Calculated results with some random noise added

approximate HSE06 predicts that an Al–B defect pair (AlSi–BC) in 4H-CSi has a (−/2−) double acceptor level below the conduction band of 1.52 eV. approximate HSE06 predicts that a Sc atom occupying a Hf lattice site (ScHf) in hafnium oxide HfO2 (Pca21, orthorhombic) has a (0/−) acceptor level below the conduction band of 6.02 eV. approximate HSE06 gives a Ga–Mg defect pair (GaSi–MgSi) in α-quartz O2Si (P3221, trigonal) (remark: Ga_Si–Mg_Si(-3) may not be converged) a (2−/3−) triple acceptor level below the conduction band of 2.9 eV. approximate HSE06 gives Mg on B's site next to a vacancy of B in h-BN (P63/mmc) (remark: Mg_B–v_B(0) can rearrange into a lower defect; Mg_B–v_B(0) has rearranged away from the named sites; Mg_B–v_B(-1) has rearranged away from the named sites; Mg_B–v_B can rearrange into a lower defect) a (0/−) acceptor level below the conduction band of 3.39 eV. approximate HSE06 predicts that a Hf–vacancy defect pair (HfAl–VO) in alpha-Al2O3 has a (2−/3−) triple acceptor level below the conduction band of 0.78 eV. approximate HSE06 predicts that an As–C defect pair (AsB–CAs) in cubic AsB (F-43m, cubic) (remark: As_B–C_As(+1) can rearrange into a lower defect; As_B–C_As(0) can rearrange into a lower defect; As_B–C_As can rearrange into a lower defect) has a (+/0) donor level below the conduction band of 0.84 eV. approximate HSE06 gives a C atom occupying an O lattice site (CO) in beta-Ga2O3 a (4+/0) transition level below the conduction band of 2.53 eV. approximate HSE06 gives an Al–vacancy defect pair (AlSi–VSi) in Si-I a (0/−) acceptor level below the conduction band of 0.61 eV. approximate HSE06 predicts that a Be–C defect pair (BeIn–CP) in zinc-blende InP has a (−/2−) double acceptor level below the conduction band of 0.76 eV. approximate HSE06 gives a B–Sc defect pair (BMg–ScMg) in rock-salt MgO a (0/−) acceptor level below the conduction band of 0.8 eV.